Q: What does ML-r²SCAN on a learned potential's paths give for Zn migration by the vacancy mechanism in Hf2TiZn2Ru2O12 in Pnma (charge: 2, path: the easiest)?
A: The activation barrier for hopping is 1.24 eV.

Q: What does ML-HSE06 on a learned potential's paths give for V_Ni migration in hexagonal Y3NiGaS7 in P63 (ion charge: 2, path: the easiest)?
A: The activation barrier for hopping is 0.99 eV.

Q: What does ML-r²SCAN on a learned potential's paths give for Sr_i migration in rhombohedral SrCN2 (strontium cyanamide) in R-3m (ion charge: 2, path: the easiest)?
A: The activation barrier for hopping is 0.49 eV.

Q: What does ML-r²SCAN on a learned potential's paths give for Ba migration by the vacancy mechanism in BaF2 in P42/mnm (charge: 2, path: the easiest)?
A: The activation barrier for hopping is 1.22 eV.

Task: estimate the ML-HSE06 on a learned potential's paths result for Sr_i migration in orthorhombic SrTi4O9 in Pmmn (ion charge: 2, path: the easiest).
Answer: activation barrier for hopping 2.99 eV

Q: What does ML-r²SCAN on a learned potential's paths give for V_Mg migration in orthorhombic YNiMg3 in Cmmm (path: the easiest)?
A: The activation barrier for hopping is 0.39 eV.

Task: estimate the ML-r²SCAN+U on a learned potential's paths result for V_O migration in orthorhombic CrO2 (chromium dioxide) in Pnma (ion charge: -2, path: the easiest).
Answer: activation barrier for hopping 0.76 eV

Task: estimate the ML-r²SCAN on a learned potential's paths result for v_Mo migration in triclinic Cs6VMo5O17F7 in P-1 (ion charge: 2, path: the easiest).
Answer: activation barrier for hopping 1.87 eV

Q: What does ML-r²SCAN on a learned potential's paths give for V_Ga migration in cubic NiGa3 in Pm-3m (path: the easiest)?
A: The activation barrier for hopping is 0.36 eV.

Task: estimate the ML-r²SCAN on a learned potential's paths result for C migration by the interstitial mechanism in Ti2Ta2C3 in C2/m (path: the easiest).
Answer: activation barrier for hopping 2.46 eV

Task: estimate the ML-r²SCAN on a learned potential's paths result for V_Sb migration in hexagonal Sb3Sc in P63/mmc (path: the easiest).
Answer: activation barrier for hopping 0.35 eV

Task: estimate the ML-r²SCAN+rVV10 on a learned potential's paths result for V_Y migration in orthorhombic Y2Se3 (yttrium(III) selenide) in Pnma (ion charge: 3, path: the easiest).
Answer: activation barrier for hopping 1.35 eV

Q: What does ML-r²SCAN on a learned potential's paths give for V_Pd migration in trigonal Pd2C in P-3m1 (path: the easiest)?
A: The activation barrier for hopping is 0.95 eV.

Task: estimate the ML-r²SCAN on a learned potential's paths result for V_Cu migration in hexagonal Cu3Mg in P63/mmc (path: the easiest).
Answer: activation barrier for hopping 0.63 eV

Q: What does ML-HSE06 on a learned potential's paths give for V_Ba migration in orthorhombic Ba2SnO4 (barium orthostannate) in Cmce (ion charge: 2, path: the easiest)?
A: The activation barrier for hopping is 1.36 eV.

Task: estimate the ML-r²SCAN on a learned potential's paths result for V_B migration in orthorhombic LaOs2B2 in Fddd (path: the easiest).
Answer: activation barrier for hopping 3.26 eV

Q: What does ML-r²SCAN on a learned potential's paths give for V_Zn migration in cubic SnZn3Se4 in P-43m (ion charge: 2, path: the easiest)?
A: The activation barrier for hopping is 1.00 eV.

Task: estimate the ML-r²SCAN+U on a learned potential's paths result for V_Li migration in monoclinic LiSnSi2O6 in C2/c (ion charge: 1, path: the easiest).
Answer: activation barrier for hopping 1.33 eV

Q: What does ML-r²SCAN on a learned potential's paths give for V_N migration in cubic AlHf3N4 in Pm-3m (path: the easiest)?
A: The activation barrier for hopping is 2.33 eV.

Q: What does ML-HSE06 on a learned potential's paths give for Zn_i migration in hexagonal ZnS (zinc sulfide) in P63mc (ion charge: 2, path: the easiest)?
A: The activation barrier for hopping is 0.60 eV.

Task: estimate the ML-r²SCAN on a learned potential's paths result for V_O migration in tetragonal Ba4Zr3HfO12 in I4mm (ion charge: -2, path: the easiest).
Answer: activation barrier for hopping 0.76 eV

Q: What does ML-r²SCAN+rVV10 on a learned potential's paths give for O_i migration in tetragonal Sr2GaBiO in I4/mmm (path: the easiest)?
A: The activation barrier for hopping is 0.63 eV.

Q: What does ML-r²SCAN on a learned potential's paths give for O migration by the vacancy mechanism in ZnInGaO4 in R3m (charge: -2, path: the easiest)?
A: The activation barrier for hopping is 1.29 eV.

Q: What does ML-r²SCAN on a learned potential's paths give for V_Rh migration in cubic RhGe (rhodium germanide) in P213 (path: the easiest)?
A: The activation barrier for hopping is 2.32 eV.